Surrogate-model predictions

Formula; Theory; Remark; Ideal work of separation [J m-2]
sodium chloride (100) (Fm-3m) covered by Co2AlSi2(0001) (P-3m1); ML-r²SCAN+rVV10; this method failed a lab check: work of separation; 0.3
Fd-3m ZrMo2(111) on C2/m Nb2Se(100); ML-r²SCAN+rVV10; -; 3.13
Fm-3m Al(100) on Pm-3m YMg(110); ML-r²SCAN+rVV10; -; 2.27
calcium iodide (0001) (P-3m1) covered by LuRh2(111) (Fd-3m); ML-r²SCAN+rVV10; this method failed a lab check: work of separation; 0.5
Ce(001) on TaC(001) (rock salt structure); ML-r²SCAN+rVV10; this method has passed no lab check, and failed one on pairs that react; 2.43
iridium monosilicide (011) (Pnma) covered by Ni3Ge(100) (Pm-3m); ML-r²SCAN+rVV10; -; 4.33
Nb3Te(100) (Pm-3n) covered by CuAu(110) (P4/mmm); ML-r²SCAN+rVV10; -; 3
Immm Ti3B4(001) on C2/m AlNbO4(110); ML-r²SCAN+rVV10; this method failed a lab check: work of separation; 2.05
Pbcn FeAl3Si2(001) on Fddd TiGe2(010); ML-r²SCAN+rVV10; -; 2.34
SiC2N4(100) (Pn-3m) covered by gold(I) bromide (001) (P4_2/ncm); ML-r²SCAN+rVV10; -; 0.3
R-3 MgPdF6(01-12) on C2/c LuNbO4(010); ML-r²SCAN+rVV10; -; 0.76
interface between barium(110) and fluorite-type ceria(111); ML-r²SCAN+rVV10; this method failed a lab check: a work of adhesion's change between two substrates; 2.04
lanthanum tristannide (110) (Pm-3m) covered by VRh3(110) (Pm-3m); ML-r²SCAN+rVV10; -; 3.56
Nb5Te4(100) (I4/m) covered by nickel monosilicide (001) (Pnma); ML-r²SCAN+rVV10; -; 0.9
SmSI(0001) (R-3m) covered by Cs2HgO2(110) (I4/mmm); ML-r²SCAN+rVV10; -; 0.29
pentatungsten trisilicide (110) (I4/mcm) covered by Co2MnAl(110) (Fm-3m); ML-r²SCAN+rVV10; -; 4.37
Pm-3m FeNi3(110) on Fm-3m LaTe(100); ML-r²SCAN+rVV10; -; 2.19
F-43m CdSe(100) on I4/mcm SrS2(112); ML-r²SCAN+rVV10; -; 0.63
lithium bromide (100) (Fm-3m) covered by nickel subsulfide (01-12) (R32); ML-r²SCAN+rVV10; this method failed a lab check: work of separation; 0.56
tungsten carbide (10-11) (P-6m2) covered by Ru5Si3(010) (Pbam); ML-r²SCAN+rVV10; -; 4.86
Fm-3m Cs2PbCl6(111) on P-62m CaAgP(10-10); ML-r²SCAN+rVV10; -; 1.63
RbDyO2(10-14) (R-3m) covered by tungsten(100) (Im-3m); ML-r²SCAN+rVV10; this method failed a lab check: work of separation; 1.71
molybdenum disilicide (101) (I4/mmm) covered by PtCoO2(01-12) (R-3m); ML-r²SCAN+rVV10; -; 2.82
Ca4Sb2O(001) (I4/mmm) covered by iron diselenide (010) (Pnnm); ML-r²SCAN+rVV10; -; 0.72